Estimated by a model fitted to DFT

CoAl(110) on Y-ended YB2(11−21) (aluminium diboride structure) by estimated r2SCAN+rVV10 (remark: this method has passed no lab check, and failed one on pairs that react) => reversible work per unit area to separate the interface into two free surfaces 1.89 J m⁻²
tetragonal TiSb2(110)/orthorhombic BeSiN2(010) interface by estimated r2SCAN+rVV10 (remark: this method failed a lab check: work of separation) => work per unit area to separate the interface into two free surfaces 1.35 J m⁻²
hexagonal Ti2AlC(0001)/orthorhombic Ag2SO4(011) interface by estimated r2SCAN+rVV10 (remark: this method failed a lab check: work of separation) => work per unit area to separate the interface into two free surfaces 3.05 J m⁻²
tetragonal Pt2Si(112)/tetragonal PbBrF(001) interface by estimated r2SCAN+rVV10 (remark: this method failed a lab check: work of separation) => work per unit area to separate the interface into two free surfaces 0.39 J m⁻²
Pm-3n Nb3Te(110) on P3121 Te(10-10) by estimated r2SCAN+rVV10 (remark: this method failed a lab check: work of separation) => work per unit area to separate the interface into two free surfaces 3.69 J m⁻²
orthorhombic NiB(111)/cubic PtP2(110) interface by estimated r2SCAN+rVV10 (remark: this method failed a lab check: work of separation) => work per unit area to separate the interface into two free surfaces 2.09 J m⁻²
orthorhombic W2C(101)/trigonal BaZnO2(10-10) interface by estimated r2SCAN+rVV10 (remark: this method failed a lab check: work of separation) => work per unit area to separate the interface into two free surfaces 3.27 J m⁻²
cubic ScAs(100)/cubic AuZn(111) interface by estimated r2SCAN+rVV10 => work per unit area to separate the interface into two free surfaces 1.41 J m⁻²